Predictions of a model fitted to DFT (not calculations):

According to ML-r2SCAN+U, MnPtO3 (R-3) has a predicted energy gap of 1.63 eV.
According to ML-r2SCAN+U+rVV10, Mo3C2Cl11 (Pca21) has a predicted energy gap of 1.78 eV.
At the ML-r2SCAN meta-GGA level, Ga$_4$Pd$_3$Ba$_2$Ge (P$\bar{4}$m2) shows a predicted energy gap of 0.00 eV.
At the ML-r2SCANh level, Ho$_2$Ge$_2$O$_7$ (Fd$\bar{3}$m) (remark: 4f levels left out) shows a predicted energy gap of 5.18 eV.
At the ML-r2SCAN meta-GGA level, Sc2CuTeO6 (P212121) shows a predicted energy gap of 1.12 eV.
At the ML-r2SCAN meta-GGA level, Ta$_6$AlGa$_3$Sb$_3$Au$_8$ (R3m) shows a predicted energy gap of 0.22 eV.
According to ML-r2SCAN+rVV10, La3Zn3Cu3As4P (P-3m1) has a predicted energy gap of 0.00 eV.
According to ML-r2SCAN meta-GGA, PtCu$_8$Ga$_7$Zn$_8$ (P$\bar{4}$m2) has a predicted energy gap of 0.00 eV.
At the ML-r2SCAN meta-GGA level, ScBi$_6$Mn (C2/m) shows a predicted energy gap of 0.00 eV.
At the ML-r2SCAN+rVV10 level, C$_{22}$H$_{28}$Cl$_6$O$_9$ (R3m) shows a predicted energy gap of 4.29 eV.
At the ML-r2SCAN+rVV10 level, FeMnNiTe$_3$ (P2$_1$/m) shows a predicted energy gap of 0.00 eV.
At the ML-r2SCAN meta-GGA level, La2BiSe (P4/nmm) shows a predicted energy gap of 0.00 eV.
At the ML-r2SCANh level, CrS$_2$ (P2$_1$/c) shows a predicted energy gap of 0.87 eV.
At the ML-r2SCAN meta-GGA level, TcSi$_2$CN$_3$ (P$\bar{6}$m2) shows a predicted energy gap of 0.63 eV.
According to ML-r2SCAN meta-GGA, H2O (P4/nmm) has a predicted energy gap of 5.81 eV.
At the ML-r2SCAN meta-GGA level, Pt$_4$Pd$_3$In$_4$Nb$_2$Ba$_2$ (P4/nmm) shows a predicted energy gap of 0.00 eV.
At the ML-r2SCAN+U level, Cd$_2$Y$_4$O$_9$ (P$\bar{4}$2$_1$c) shows a predicted energy gap of 2.02 eV.
According to ML-r2SCAN meta-GGA, Cu5Ga12Pd2 (C2/m) has a predicted energy gap of 0.00 eV.
According to ML-r2SCAN meta-GGA, Au$_2$ThGe$_2$ (I4/mmm) has a predicted energy gap of 0.00 eV.
According to ML-r2SCAN+rVV10, SrKAs (P4/nmm) has a predicted energy gap of 1.40 eV.
At the ML-r2SCAN meta-GGA level, Mn$_5$Ti$_{18}$Se$_8$S$_4$ (F$\bar{4}$3m) shows a predicted energy gap of 0.00 eV.
According to ML-r2SCAN meta-GGA, SnGaSc$_3$Hf$_3$ (P4/mmm) has a predicted energy gap of 0.00 eV.
According to ML-r2SCAN meta-GGA, Mg$_3$Ga$_3$Ag$_4$Te$_5$Pt$_2$ (R$\bar{3}$m) has a predicted energy gap of 0.00 eV.
At the ML-r2SCAN meta-GGA level, IrInMg$_2$TeO$_8$ (C2) shows a predicted energy gap of 1.34 eV.